Approximate values from a learned model for materials that may not exist.

Calculations on Sr3V2Mo2O14 (R-3) with ML-r²SCAN yield an effective hole mass of 8.2 m₀.
With ML-r²SCAN, we obtain for Ga2HfO5 (Cmcm) a static dielectric constant κ of 19.8.
Calculations on VMnCoZn (P63mc) with ML-r²SCAN yield an intraband plasma frequency of 2.55 eV.
Calculations on C10H11BrPd2 (P21) with ML-HSE06 yield an estimated band-gap energy of 3.42 eV.
With ML-r²SCAN, we obtain for Rh4Zr3O12 (P1) an effective mass of electrons of 3.1 m₀.
Calculations on SrGeN2 (R-3m) with ML-r²SCAN yield a static dielectric constant κ of 34.7.
With ML-HSE06, we obtain for the (100) surface of Cd2ZnO3 (Imm2) (from the bulk band edges) an ionization potential (IP) of 6.44 eV.
Calculations on the (110) surface of Ca2Y2ZrInC2 (P1) with ML-RPBE yield a DFT-RPBE adsorption energy E_ads of N of -1.57 eV.